Approximate values from a learned model (not calculations).

crystal; symmetry; theory; shear modulus [GPa]
NbFeCd2O6; R3, No. 146; ML-r2SCAN; 58
GaPdNd; Pnma, No. 62; ML-r2SCAN; 23
Zn4Mg8Pr; I4/mmm, No. 139; ML-r2SCAN; 39
TeAs3W2S4O2; Pban; ML-r²SCAN+rVV10; 20